Estimates, from a fitted model

The ML-estimated atomic volume Ω of KBrC$_4$N$_4$ is 19.6 Å³ (room temperature).
The ML-estimated atomic volume Ω of Au$_7$K$_5$ is 28 Å³ (room temperature).
The ML-estimated atomic volume Ω of Li7CSeN3O4 is 11.3 Å³ (room temperature).
The ML-estimated atomic volume Ω of Ba6Ce3I19 is 40 Å³ (room temperature).
The ML-estimated atomic volume Ω of LuOs4P12 is 15.3 Å³ (room temperature).
The ML-estimated atomic volume Ω of Bi$_2$H$_6$C$_3$P$_3$O$_9$ is 12.0 Å³ (room temperature).
The ML-estimated atomic volume Ω of Rb$_6$OCl$_{3.96}$F$_{0.04}$ is 32 Å³ (room temperature).
The ML-estimated atomic volume Ω of Hf$_{0.02}$Nb$_{0.98}$As is 18.5 Å³ (room temperature).
The ML-estimated atomic volume Ω of Rb$_{0.95}$Cs$_{0.05}$Br is 43 Å³ (room temperature).
The ML-estimated atomic volume Ω of H5NO2PbSi4 is 14.6 Å³ (room temperature).
The ML-estimated atomic volume Ω of CaTa$_2$O$_{11}$P$_2$ is 13.2 Å³ (room temperature).